These calculated values have been blurred a little, so none is exact.

According to approximate HSE, the (0/2−) level's depth below the conduction band minimum for the complex formed by nitrogen at the oxygen position and arsenic at the silicon position in α-quartz SiO2 (No. 154) (remark: the host may rearrange around As_Si–N_O(-2)) equals 1.63 eV.
For a system consisting of the complex formed by an aluminum vacancy and silicon at the aluminum position in rhombohedral LaAlO3 (remark: the host may rearrange around Si_Al–v_Al(+2); the host may rearrange around Si_Al–v_Al(+1)), the approximate HSE (2+/+) level's depth below the conduction band minimum is about 5.35 eV.
With exchange and correlation described by approximate HSE, the (0/2−) level's depth below the conduction band minimum for Ge on La's site next to interstitial H in hexagonal La2O3 (P-3m1) (remark: the host may rearrange around Ge_La–H_i(0); the host may rearrange around Ge_La–H_i(-2)) is about 1.60 eV.
Going by approximate HSE, the (0/−) level's depth below the conduction band minimum for the complex formed by yttrium at the calcium position and lanthanum at the calcium position in fluorite CaF2 (remark: the host may rearrange around La_Ca–Y_Ca(0); the host may rearrange around La_Ca–Y_Ca(-1)) should be 0.61 eV.
Result for the complex formed by silicon at the aluminum position and carbon at the oxygen position in α-Al2O3, approximate HSE level, (2+/+) level's depth below the conduction band minimum: 5.51 eV.
At the approximate HSE level, the (−/3−) level's depth below the conduction band minimum for the complex formed by lutetium at the hafnium position and calcium at the hafnium position in m-HfO2 (remark: the host may rearrange around Ca_Hf–Lu_Hf(-1)) is 3.63 eV.
The (2+/+) level's depth below the conduction band minimum that approximate HSE assigns to the complex formed by a gallium vacancy and magnesium at the gallium position in GaN (remark: Mg_Ga–v_Ga(+2) can rearrange into a lower defect; the host may rearrange around Mg_Ga–v_Ga(+2); the host may rearrange around Mg_Ga–v_Ga(+1); Mg_Ga–v_Ga can rearrange into a lower defect) is 2.8 eV.
For the complex formed by an oxygen vacancy and titanium at the gallium position in monoclinic Ga2O3, the (+/0) level's depth below the conduction band minimum expected from approximate HSE is 1.05 eV.
This section concerns the complex formed by tantalum at the zirconium position and aluminum at the zirconium position in monoclinic ZrO2 (No. 14), whose (0/−) level's depth below the conduction band minimum in approximate HSE is 0.84 eV.
For Al on Si's site next to Ti on Hf's site in HfSiO4 (I41/amd), we find the approximate HSE (+/0) level's depth below the conduction band minimum to be about 7.50 eV.
Result for Hf on Al's site next to Zr on Al's site in alpha-Al2O3 (R-3c), approximate HSE level, (+/0) level's depth below the conduction band minimum: about 2.2 eV.
Density functional theory with approximate HSE puts the (+/0) level's depth below the conduction band minimum for F on O's site next to Sc on Hf's site in HfZrO4 (Pc, an ordered alloy) at 5.19 eV.
As for the complex formed by lithium at the magnesium position and boron at the magnesium position in MgO, the (0/−) level's depth below the conduction band minimum with approximate HSE comes out at about 0.11 eV.
